- Be16Zn15InSbTe31 (Cm, monoclinic): ML-HSEsol estimated energy band gap 1.91 eV
- Zn3RuO5 (Pmma, orthorhombic): ML-HSE06 estimated energy band gap 1.62 eV
- C5H9NO6P2S (P-1, triclinic): ML-HSE06 estimated energy band gap 4.67 eV
- Cs2(NO2)(NO3) (Ima2, orthorhombic): ML-HSE06 estimated energy band gap 4.17 eV